Formula  Space group  Case  Theory  Surface energy per unit area [J/m^2]
NbAl2LiO6 (3-2-12) surface  R3, rhombohedral  -  ML-r2SCAN  1.4
MgHgSi2N4  I-4  (121) surface  ML-r2SCAN  2.0
Ni6FeAg2 (110) surface  C2/m, monoclinic  -  ML-r2SCAN  1.8
Mo2LaKO8 (100) surface  I-4, tetragonal  -  ML-r2SCAN  0.5
TcTaTi (2-10) surface  P-3, trigonal  -  ML-r2SCAN  2.8
Ga3Au2Si (221) surface  Pn-3m, cubic  -  ML-r2SCAN  0.9
Pd2O5B (110) surface  Cmc2_1, orthorhombic  -  ML-r2SCAN  0.9
Zr3Mn2B3Pd  C2  (100) surface  ML-r2SCAN  2.3